Surrogate-model predictions for possibly hypothetical materials.

Compound & Symmetry & System & Method & Remark & Result \\
\hline
Ag1 Cu2 O4 P1 & C2/c & - & ML-r2SCAN+rVV10 & - & formation energy -1.3 eV atom⁻¹ \\
LaBiO3 & Cm & - & ML-r2SCAN meta-GGA & - & mh* 4 m₀ \\
Ba1 F4 K2(101) & P2₁/m & - & ML-r2SCAN meta-GGA & - & specific surface energy 0.3 J m⁻² \\
O14 Os3 Sn15 & Cm & - & ML-r2SCAN meta-GGA & - & formation energy -1.1 eV atom⁻¹ \\
Au3 Ba9 In4 Tc1 & I4/mmm & - & ML-r2SCAN+rVV10 & - & predicted VBM–CBM gap 0.0 eV \\
Ge2 Ir1 Ru1 Sc1 & I4̄m2 & - & ML-r2SCAN meta-GGA & - & shear modulus of elasticity 68 GPa \\
amorphous Al55Si28Hf17 oxide & - & - & ML-r2SCAN meta-GGA & a learned potential made the glass & dielectric constant κ (static) 8 \\
C & P63/mmc & dilute B solute on C's site & ML-r2SCAN+rVV10 & - & heat of solution ΔH_sol from the pure element 1.0 eV \\
Co1 K1 Se3 Y1 & Cmcm & - & ML-r2SCAN+rVV10 & - & mh* 1.2 m₀ \\
amorphous Si₀.₅₈La₀.₃₄B₀.₀₈O₁.₇₉ & - & - & ML-r2SCAN+rVV10 & a learned potential made the glass & E 68 GPa \\
SrO(110) (rock salt type)/In(101) interface & - & - & ML-r2SCAN+rVV10 & this method failed a lab check & ideal work of separation (W_sep) 1.3 J m⁻² \\
crystalline Ta₃HfC₄–a-HfO₂ interface & - & - & ML-r2SCAN meta-GGA & a learned potential made the glass & work of adhesion Wad for rigid separation 2.0 J m⁻² \\
Mg3 Na2 P6 Sr2 Zn3 & P3m1 & - & ML-r2SCAN meta-GGA & - & mean κ_lat at 300 K with no phonon–isotope scattering (r2SCAN phonon BTE) 2.7 W/m-K \\
ML GaS/VTe₂ interface & - & - & ML-r2SCAN+rVV10 & - & work of adhesion W_adh for rigid separation 0.3 J m⁻² \\
Ca5 N5 Ta1 & Pbcm & at 300 K & ML-r2SCAN meta-GGA & - & phonon thermal conductivity of the isotopically pure crystal 4 W/m-K \\
rhombohedral CuGaO₂(011̄2)/cubic Si(111), coincidence cell 2 & - & - & ML-r2SCAN+rVV10 with HSE06 band edges & - & valence-band offset (CuGaO₂ minus Si) -1.2 eV \\
Hf2 O5 Se2 Y2 & I4/mmm & F dopant on a Se site & ML-HSE06 hybrid DFT & further charges may be stable & (0/+) CTL above the VBM 3.0 eV \\
Ac1 O4 Pa1 & I4₁/amd & - & ML-HSE06 hybrid DFT & - & predicted VBM–CBM gap 4.5 eV \\
Ga2 Nb2 O12 Ra1 Sr3 & Ibam & neutral vacancy on the O sublattice, O-rich & ML-r2SCAN meta-GGA & - & energy of formation 5.6 eV \\
Ga4 La1 Rh2 Ti1 & Pmn2₁ & - & ML-r2SCAN meta-GGA & - & predicted VBM–CBM gap 0.0 eV \\
orthorhombic NbB(010) deposited on monoclinic Al₂O₃(100) & - & - & ML-r2SCAN+rVV10 with HSE06 band edges & this method failed a lab check & electron barrier height 1.5 eV \\
As4 Cu3 Pt1 Sr2 & P6̄m2 & - & ML-r2SCAN meta-GGA & - & shear modulus of elasticity 32 GPa \\
rhombohedral InGaZnO₄(112̄0)/cubic InSb(110) & - & - & ML-r2SCAN+rVV10 with HSE06 band edges & - & valence-band offset (InGaZnO₄ minus InSb) -2.6 eV \\
amorphous Si0.8Hf0.2O1.45N0.36 on GaN & - & - & ML-r2SCAN with hybrid band edges & a learned potential made the glass; this method failed a lab check & conduction band offset (barrier for electrons) 3.1 eV \\
Ba4Be2Ge3O12 & P21 & Be migration by the vacancy mechanism, charge: 3, path: the easiest & ML-HSE06 on a learned potential's paths & - & Em 1.7 eV \\
Br11 Cs1 Nb4 & Pmma & S dopant on a Br site & ML-r2SCAN+rVV10 with HSE06 band edges & further charges may be stable & (-/0) CTL above the VBM 0.9 eV \\
CaAg2S2 & P-3m1 & - & ML-GW (G0W0 from HSE06) & - & predicted VBM–CBM gap 2.4 eV \\
Na3CaFeO4 & P-1 & - & ML-r2SCAN+U & - & effective mass of electrons 0.7 m₀ \\
Al3 Hf2 La12 N11 Zr3(011̄2) & P3m1 & - & an ML model of the study of adsorption in HSE06 (starting from r2SCAN's structures) & - & DFT-HSE06 adsorption energy of atomic hydrogen -1.0 eV \\
C1 S1 Ti2 & P6₃/mmc & neutral vacancy on the Ti sublattice, Ti-rich & ML-r2SCAN meta-GGA & - & energy of formation 4.3 eV \\
In2 Se4 Te1 & C2 & at 300 K & ML-r2SCAN+rVV10 & - & phonon thermal conductivity of the isotopically pure crystal 2.1 W/m-K \\
F6 Mn1 Pb1 Zn1 & P3̄1c & - & ML-r2SCAN+U and HSE06 & - & electronic contribution to the dielectric constant 2.5 \\